Calculated results with some random noise added

monoclinic HfO2, C in place of one O atom next to F replacing an O atom | approximate HSE06 | binding energy (positive if they attract) (between neutral defects): 2.78 eV
quartz (SiO2) [P3221], Hf on Si's site next to Sn on Si's site | approximate HSE06 | fixed-charge binding energy (q = 0): -0.17 eV
crystalline InGaZnO4, with Ga and Zn ordered in rows, N on O's site next to W on In's site | approximate HSE06 | complex binding energy, N_O(-1) + W_In(+2) → N_O–W_In(+1): 1.63 eV
wurtzite GaN, one Mg atom in place of a host Ga atom with the V_Ga defect as its nearest neighbour | approximate HSE06 (remark: Mg_Ga–v_Ga can rearrange into a lower defect) | reaction energy gain for Mg_Ga(-1) + v_Ga(0) → Mg_Ga–v_Ga(-1): -0.05 eV
Hf0.5Zr0.5O2 in hafnia's polar orthorhombic form, with Hf and Zr in alternate (001) planes, F at a site normally held by O and substitutional Al on the Zr site side by side | approximate HSE06 | fixed-charge binding energy for Al_Zr(0) + F_O(+1) → Al_Zr–F_O(+1): 0.06 eV
4H-SiC, chlorine replacing a carbon atom paired with phosphorus on the silicon site | approximate HSE06 | neutral binding energy: 1.79 eV